1. Sc2Pd2Al [C2/c]: ML-r2SCAN meta-GGA Young modulus 96 GPa
2. CuAsS3F [P-1]: ML-r2SCAN meta-GGA bulk modulus under hydrostatic loading 14 GPa
3. Zr3NbSi3Ni [P2/c]: ML-r2SCAN meta-GGA imaginary part of the interband dielectric function at 2 eV 19.1
4. Ta2Ga2Al [Cmc2_1]: ML-r2SCAN meta-GGA hyperbolic spectral bandwidth Δ(ħω) 0.000 eV